Task: estimate the ML-r2SCAN, against HSE06's band edges result for a Cr substitutional on Bi in Bi2S3O12 [P21/c].
Answer: ionization energy of the deepest defect level, measured from the nearer band edge 1.77 eV

Q: What does ML-r2SCAN, against HSE06's band edges give for Tl on Mg's site in Tl2MgTeS4 [Pmn21]?
A: The ionization energy of the deepest defect level, measured from the nearer band edge is 0.56 eV.

Task: estimate the ML-r2SCAN, against HSE06's band edges result for a Sr substitutional on Lu in LuTaO4 [C2/c].
Answer: ionization energy of the deepest defect level, measured from the nearer band edge 0.89 eV

Q: What does ML-r2SCAN+rVV10, against HSE06's band edges give for Na on Al's site in InAlAs2 [P-4m2]?
A: The ionization energy of the deepest defect level, measured from the nearer band edge is 0.53 eV.

Task: estimate the ML-r2SCAN, against HSE06's band edges result for a vanadium substitutional on C in ZnH2C4O4 [C2/c].
Answer: ionization energy of the deepest defect level, measured from the nearer band edge 1.80 eV

Q: What does ML-r2SCAN+rVV10, against HSE06's band edges give for Al in an interstitial position in Na3ScBr6 [P-31c]?
A: The ionization energy of the deepest defect level, measured from the nearer band edge is 2.02 eV.

Task: estimate the ML-r2SCAN, against HSE06's band edges result for Co in an interstitial position in BeAl2SiP4 [Pmn21].
Answer: ionization energy of the deepest defect level, measured from the nearer band edge 0.76 eV

Q: What does ML-r2SCAN, against HSE06's band edges give for Cl in an interstitial position in Ca3SiO5 [P63mc]?
A: The ionization energy of the deepest defect level, measured from the nearer band edge is 1.32 eV.

Q: What does ML-r2SCAN+rVV10, against HSE06's band edges give for As in an interstitial position in Na3TlAg2O6 [C2/m]?
A: The ionization energy of the deepest defect level, measured from the nearer band edge is 1.01 eV.

Task: estimate the ML-r2SCAN, against HSE06's band edges result for a Ti vacancy in ordered inverse spinel Zn2TiO4.
Answer: ionization energy of the deepest defect level, measured from the nearer band edge 1.71 eV

Q: What does ML-r2SCAN, against HSE06's band edges give for Na on Ba's site in MgBa2CdS4 [Cmmm]?
A: The ionization energy of the deepest defect level, measured from the nearer band edge is 0.485 eV.

Q: What does ML-r2SCAN, against HSE06's band edges give for F in an interstitial position in SrZn2O3 [Immm]?
A: The ionization energy of the deepest defect level, measured from the nearer band edge is 0.86 eV.

Task: estimate the ML-r2SCAN+rVV10, against HSE06's band edges result for a N substitutional on Se in ordered SnSe0.25S0.75 [P-1].
Answer: ionization energy of the deepest defect level, measured from the nearer band edge 0.232 eV

Q: What does ML-r2SCAN, against HSE06's band edges give for Al in an interstitial position in BeCN2 [I-42d]?
A: The ionization energy of the deepest defect level, measured from the nearer band edge is 2.82 eV.

Q: What does ML-r2SCAN, against HSE06's band edges give for a Na vacancy in Na2YNpO6 [P21/c]?
A: The ionization energy of the deepest defect level, measured from the nearer band edge is 0.79 eV.

Task: estimate the ML-r2SCAN, against HSE06's band edges result for Pd in an interstitial position in Ga2O3 [C2/m].
Answer: ionization energy of the deepest defect level, measured from the nearer band edge 1.69 eV